Estimated by a model fitted to DFT

{"compound": "polar orthorhombic hafnium oxide", "space_group": "Pca21, no. 29", "system": "Cd dopant on a Hf site next to a Fe interstitial defect", "method": "ML-HSE06", "Eb (Cd_Hf^-2 + Fe_i^-2 ⇌ (Cd_Hf–Fe_i)^-4, energy released on pairing) [eV]": -0.02}
{"compound": "4H-silicon carbide", "system": "Au dopant on a Si site next to a Sc dopant on a Si site", "method": "ML-predicted HSE06", "Eb (Au_Si^0 + Sc_Si^0 ⇌ (Au_Si–Sc_Si)^0, energy released on pairing) [eV]": 0.5}